Rough figures, taken from calculations and perturbed at random

Formula; Case; Method; Remark; Result
θ-Al2O3; Hf_Al substitution beside Hf at an Al site; approximate HSE06; "the host may rearrange around Hf_Al–Hf_Al(-1); the host may rearrange around Hf_Al–Hf_Al(-2)"; -1/-2 charge-state transition energy above the VBM 6.19 eV
baddeleyite-type HfO2; Ti at a Hf site paired with a N_i interstitial; approximate HSE06; Ti_Hf–N_i can rearrange into a lower defect; thermodynamic charge transition level (+3/+2) from the valence band 1.42 eV